# ML estimates for materials that may not exist (not calculations)

ML-DFT (r2SCAN) predicts that amorphous HfO$_2$ with a Mo$_3$In metal gate (remark: a learned potential made the glass) has an unrelaxed work of separation of 1.05 J/m2.

ML-DFT (r2SCAN) gives amorphous ZrO$_2$ with a crystalline Ag$_3$Nb metal gate, interfacial oxygen 2 nm⁻² (remark: a learned potential made the glass) an unrelaxed work of separation of 2.70 J/m2.